Estimated by a model fitted to DFT

zinc-blende GaAs, Si-on-As substitution next to Lu substituting for Ga by estimated HSE06 => binding energy (positive if they attract) (between neutral defects) 0.09 eV
c-Si, nearest-neighbour pair of an interstitial K atom and Mg substituting for Si by estimated HSE06 => fixed-charge binding energy for Mg_Si(-1) + K_i(+1) → Mg_Si–K_i(0) 0.86 eV
monoclinic HfO2, nearest-neighbor pair of a Cu interstitial and F replacing an O atom by ML-estimated HSE06 => binding energy (positive if they attract) (between neutral defects) 1.45 eV
rutile TiO2, complex of lutetium on the titanium site and phosphorus in place of one oxygen atom by ML-estimated HSE06 => stabilization energy of the pair in Lu_Ti(-1) + P_O(-1) → Lu_Ti–P_O(-2) -0.26 eV
Hf0.5Zr0.5O2 in hafnia's polar orthorhombic form, with Hf and Zr in alternate (001) planes, B substituting for Hf paired with substitutional Ge on the Hf site at nearest-neighbour distance by surrogate HSE06 => complex binding energy, B_Hf(-1) + Ge_Hf(-2) → B_Hf–Ge_Hf(-3) 0.46 eV
tetragonal SrTiO3 (space group I4/mcm), C atom occupying an O site next to a vacant O site by ML-estimated HSE06 => binding energy (positive if they attract) (C_O(+4) + v_O(+2) → C_O–v_O(+6)) 0.05 eV
β-Si3N4, complex of zinc substituting for silicon and an extra, interstitial oxygen atom by ML-predicted HSE06 => reaction energy gain for Zn_Si(-2) + O_i(-2) → Zn_Si–O_i(-4) -1.38 eV
C (space group Fd-3m), nearest-neighbour configuration of the F_i defect and interstitial C by ML-HSE06 => binding energy (positive if they attract) (Fermi level at the valence band's top) 3.06 eV
zinc-blende AlAs, Ta on Al's site next to Zn on Al's site by ML-predicted HSE06 => binding energy associated with Ta_Al(+1) + Zn_Al(-1) → Ta_Al–Zn_Al(0) 0.4 eV
InGaZnO4 (space group P2/m), complex of substitutional Hf on the In site and Na occupying one In site at nearest-neighbour separation, an ordered alloy by estimated HSE06 => binding energy (positive if they attract) (Fermi level at the conduction band's bottom) 0.9 eV
wurtzite AlN, nearest-neighbor pair of a Nb atom occupying an Al site and La on the Al site by surrogate HSE06 => binding energy of the complex formed via La_Al(0) + Nb_Al(+1) → La_Al–Nb_Al(+1) 0.3 eV
quartz-type GeO2, single N atom replacing O with Cu at an interstitial site as its nearest neighbour by ML-estimated HSE06 => complex binding energy for total charge +1 0.67 eV
α-quartz SiO2, O_i interstitial beside a K interstitial by estimated HSE06 => energy gain upon K_i(+1) + O_i(-2) → K_i–O_i(-1) 3.01 eV
wurtzite GaN, C_i-Na_i pair by ML-HSE06 => neutral binding energy 1.34 eV
SiGe, ordered as zinc blende (the real alloy is random), Ga on Si's site next to interstitial Cu by surrogate HSE06 => pair binding energy for a Fermi level at the conduction band's bottom 0.3 eV
4H-SiC, complex of substitutional Mn on the Si sublattice and interstitial H by estimated HSE06 => E_B (neutral) 2.57 eV